Surrogate-model predictions

Q: What does surrogate r2SCAN+rVV10 give for Cmcm YSi(111) on Fd-3m Ge(110) (remark: this method failed a lab check: work of separation)?
A: The interfacial work of separation is 1.96 J m⁻².

Q: What does surrogate r2SCAN+rVV10 give for the CoAl (110)/CuAl2-structured Ni2B (101) interface (remark: this method has passed no lab check, and failed one on pairs that react)?
A: The interfacial work of separation is 4.24 J m⁻².

Task: estimate the surrogate r2SCAN+rVV10 result for a Nb3Ge (100) [Pm-3n]/Ti2GaN (0001) [P63/mmc] junction.
Answer: interfacial work of separation 4.43 J m⁻²

Q: What does surrogate r2SCAN+rVV10 give for an Ag3Sn (001) [Pmmn]/CoGe (100) [C2/m] junction?
A: The interfacial work of separation is 2.01 J m⁻².